Estimates for ideal, clean interfaces

Pb(001) in contact with Sr$_2$TiO$_4$(001)
functional: ML-r2SCAN+rVV10
remark: this method failed a lab check: a work of adhesion's change between two substrates
reversible work per unit area to separate the interface into two free surfaces: 0.5 J m-2

Y$_5$Ge$_3$(0001) [P6$_3$/mcm]/Ni$_2$Si(101) [Pnma] junction
functional: ML-r2SCAN+rVV10
work per unit area to separate the interface into two free surfaces: 3 J m-2